Neural-network predictions for real and hypothetical materials

- Cu11Ag11Sb6 (Amm2, no. 38): ML-r2SCAN meta-GGA r2SCAN plasma frequency 3.95 eV